In0.8125Ga0.1875As–AlAs0.625Sb0.375 heterointerface (substrate: In0.625Al0.375As(001)) by ML-HSE06+SOC (remark: this method failed a lab check) -> valence band offset (In0.8125Ga0.1875As relative to AlAs0.625Sb0.375) 0.12 eV
AlAs0.5P0.5/Al0.8125Ga0.1875As on GaAs(110) by ML-HSE06+SOC (remark: this method failed a lab check) -> valence band offset (AlAs0.5P0.5 relative to Al0.8125Ga0.1875As) -0.29 eV